Task: estimate the ML-r²SCAN result for Mg8Zn (I4/mmm).
Answer: interband ε2 (3 eV) 2.65

Q: What does ML-r2SCAN+rVV10 give for Sr2Ba3F (Cmcm, No. 63)?
A: The interband ε2 (1.25 eV) is 15.1.

Q: What does ML-r2SCAN+rVV10 give for Zr4Si2N7Cl3 (C2/c) (at 300 K)?
A: The median free path (heat carriers) is 22.0 nm.

Task: estimate the ML-r2SCAN+U and HSE06 result for MnMg2Ge2O7 (P-421m, No. 113).
Answer: ionic permittivity 4.49

Q: What does ML-r²SCAN give for AuCo2Zr4C5 (P4mm, No. 99)?
A: The Debye temperature is 524 K.

Task: estimate the ML-r2SCAN+rVV10 result for La6Ge2PTe3 (C2/m, No. 12).
Answer: interband ε2 (2 eV) 6.59

Task: estimate the ML-r²SCAN result for PtPd2Mn6 (P-3m1, No. 164).
Answer: formation energy with spin-orbit coupling -0.36 eV/atom

Task: estimate the ML-r2SCAN+rVV10 result for VRb2F5 (P21/c, No. 14).
Answer: largest atomic moment 1.48 μB

Q: What does ML-r2SCAN+rVV10 give for Ca3In2As4 (Pnnm)?
A: The widest phonon gap is 0 cm-1.

Q: What does ML-r2SCAN+rVV10 give for a-AlO0.543N0.638 (remark: a learned potential made the glass)?
A: The mean coordination of the cations is 4.16.

Q: What does ML-r²SCAN give for Cu5PtPd6 (P2/m, No. 10)?
A: The elastic constant (C44) is 76.3 GPa.

Q: What does ML-r²SCAN give for Ta2GdKO7 (P4/mmm, No. 123)?
A: The elastic constant (C12) is 60 GPa.

Task: estimate the ML-r2SCAN and r2SCAN+rVV10 result for Ga2MgTe4 (I-4, No. 82).
Answer: ionic permittivity 2.52

Q: What does ML-r2SCAN+U give for Mn2CaBaP4O16 (P3, No. 143)?
A: The vibrational free energy (600 K) is -10 meV/atom.

Q: What does ML-r²SCAN give for Ba2Ta6O21Sn2 (C2/m, No. 12)?
A: The electronic polarisability is 54.0 Å³ per formula unit.

Task: estimate the ML-r²SCAN result for AlPt7Ge2 (I4/mmm, No. 139).
Answer: Young's modulus 177 GPa